Estimated by a model fitted to DFT

At the ML-r²SCAN+rVV10 level, tetragonal BaTe3(100) with an orthorhombic ScGe(001) overlayer (remark: this method failed a lab check: work of separation) shows a work of separation W_sep of 1.6 J/m².
At the ML-r²SCAN+rVV10 level, cubic LiF(100) with a cubic SrSe(100) overlayer shows a work of separation W_sep of 0.3 J/m².